ML estimates

ML-DFT-r2SCAN run on cubic CsZn13 in Fm-3c finished: position of the reflectivity dip = 551 nm
ML-DFT-r2SCAN run on orthorhombic ordered NiSn0.75Si0.25 in Pbam, neutral silicon monovacancy, Si-rich limit finished: change in total magnetic moment = 0.00 Bohr magnetons
ML-r²SCAN+rVV10 run on WSe4Cl in P-1 finished: energy separation ΔE to the next valence band = 0.336 eV
ML-DFT-r2SCAN run on Ca2Mg5Sb3MoN3 in P4mm finished: interband ε2 at 3 eV = 10.2
ML-r²SCAN + spin-orbit coupling run on orthorhombic CuF5In in Imma finished: Eg (r2SCAN+SOC) = 1.70 eV
ML-r²SCAN+rVV10 run on tetragonal BeS2Zn in P41212 finished: max. phonon frequency = 620 cm-1
ML-r²SCAN+rVV10 run on monoclinic potassium hexaiodotechnetate(IV) (K2TcI6) in P21/c finished: slope of Eg versus pressure = -100 meV/GPa
ML-r²SCAN + spin-orbit coupling run on PbFeIO6 in P312 finished: hole-band spin splitting = 3.60 meV
ML-r²SCAN shifted to the HSE06 gap + spin-orbit coupling run on monoclinic Ba6Ga2O12Te in C2/m finished: optical absorption edge at 10 μm⁻¹ (direct transitions only) = 5.10 eV
ML-DFT-r2SCAN run on hexagonal AgAl4AuCo3Ni3Sc4 in P63mc finished: reflectance at 550 nm = 53.3 %
ML-DFT-r2SCAN run on hexagonal Ca3Ge2Sn3Zr in P-62m finished: reflectance at 633 nm = 51.1 %
ML-HSE06 + spin-orbit coupling run on interface of In0.8125Ga0.1875As0.3125P0.6875 with Al0.9375Ga0.0625P grown on Al0.75Ga0.25P(001) finished: estimated energy gap of the second layer = 2.23 eV